# Neural-network predictions for possibly hypothetical materials

Task: estimate the ML-r2SCAN result for Ag₄Ca₃Si₄ in Immm, #71.
Answer: enthalpy of formation -0.34 eV/atom

Task: estimate the ML-r²SCAN+rVV10 result for a (010)-oriented In₃Sr₂N₂ surface in Pmmn, #59.
Answer: surface energy σ 0.78 J/m^2

Q: What does ML-r²SCAN+rVV10 give for amorphous B₀.₅₅P₀.₂₄Al₀.₂₁Ox (remark: a learned potential made the glass)?
A: The density is 2.16 g/cc.

Task: estimate the ML-r2SCAN result for Ca₃SrSiN₄ in Cm, #8.
Answer: CBM effective mass 0.42 m_e

Q: What does ML-r²SCAN+rVV10 with HSE06 band edges give for InN(112̄0)/Lu₂Si₂O₇(010)?
A: The hole barrier from InN into Lu₂Si₂O₇ is 1.90 eV.

Q: What does ML-r2SCAN give for Nb₂ScBiO₈ in P2/c, #13?
A: The shear modulus G is 61 GPa.

Q: What does ML-r2SCAN give for SrMg₂O₃ in P3̄m1, #164?
A: The r2SCAN-BTE orientationally averaged lattice thermal conductivity at 300 K in the isotopically pure limit is 5.6 W/(m·K).

Q: What does ML-r2SCAN give for the Mg impurity in Ag at T = 900 K?
A: The ΔG_seg at grain boundaries is -0.13 eV.

Task: estimate the ML-r²SCAN+rVV10 with HSE06 band edges result for Nb(110) deposited on Cu₂O(111).
Answer: n-SBH 0.91 eV

Task: estimate the ML-r2SCAN result for K₆Si₁₀O₂₃ in Amm2, #38.
Answer: shear modulus G 32.3 GPa

Task: estimate the ML-HSE06 result for amorphous Ge₀.₄₇Se₀.₂₅Sb₀.₁₅Te₀.₁₃ (remark: a learned potential made the glass).
Answer: predicted band gap (tail states excluded) 1.39 eV

Q: What does ML-r2SCAN give for SnAs2O7 in P21/c?
A: The r2SCAN high-frequency relative permittivity is 2.94.